# Surrogate-model predictions for real and hypothetical materials (not first-principles results)

* K3LiMo2O8 in P-3m1, (01-12) surface: ML-r2SCAN meta-GGA ionization potential (IP) 6.55 eV
* Al₀.₅Si₀.₅O₀.₇N₀.₇/InGaAs₂: ML-r2SCAN with hybrid band edges (remark: a learned potential made the glass; this method failed a lab check) conduction-band offset (insulator minus the semiconductor) 3.18 eV
* monoclinic HIRb₂Se in P2₁/m: ML-evGW0 predicted energy gap 5.82 eV
* tetragonal Al₂GeTe in I4̄2d, Mg-for-Al substitution (Mg_Al): an ML model of the study of a defect (r2SCAN, against HSE06's band edges) (remark: further charges may be stable) mid-gap defect formation energy in the most favourable chemical-potential limit 1.05 eV
* Y2SeS2 in R3m, (01-18) surface: ML-r2SCAN+D4 surface energy per unit area 0.63 J/m²
* melt-quenched amorphous Si₀.₅₆P₀.₄₄O₂.₂₂: ML-r2SCAN meta-GGA (remark: a learned potential made the glass) total dielectric constant (electronic + ionic) 4.32
* triclinic Ca₂Cs₃O₆Pa in P1, temperature: 300 K: ML-r2SCAN meta-GGA isotopically pure lattice thermal conductivity 1.54 W/(m·K)
* SnSe₂ (0001)/LuN (100) junction: ML-r2SCAN+rVV10 with HSE06 band edges valence-band offset (film minus the substrate) -0.76 eV
* AlAs/Al₀.₄₃₇₅In₀.₅₆₂₅P interface, (001) orientation, at the in-plane lattice constant of AlP: ML-HSE06 + SOC (remark: this method failed a lab check) conduction-band offset (second layer minus the first layer) 0.08 eV
* hexagonal CsSe₂Ta in P6₃/mmc: ML-evGW0 predicted energy gap 1.09 eV
* Si₀.₅Sm₀.₅O₁.₂₇N₀.₃₂/InP: ML-r2SCAN with hybrid band edges (remark: a learned potential made the glass; this method failed a lab check; 4f levels left out) conduction-band offset (insulator minus the semiconductor) 2.90 eV
* fcc Mg, dilute Te impurity: ML-r2SCAN meta-GGA enthalpy of dissolution of the solute from its elemental form -0.23 eV
* rhombohedral As₂O₂₇Rb₄S₃Sr₆ in R3̄c: ML-r2SCAN meta-GGA me* 0.62 m_e
* monoclinic Br₃F₉Rb₄Sn₂ in Cm: ML-r2SCAN meta-GGA κL (avg., isotopically pure, 300 K, r2SCAN-BTE) 0.46 W/(m·K)
* monoclinic BiI₁₀LuO₃₀Rb₄ in C2: ML-r2SCANh predicted energy gap 4.53 eV
* melt-quenched amorphous Hf₀.₃₈Bi₀.₃₂Ta₀.₃O₁.₉₉: ML-r2SCAN+rVV10 (remark: a learned potential made the glass) Young modulus 90 GPa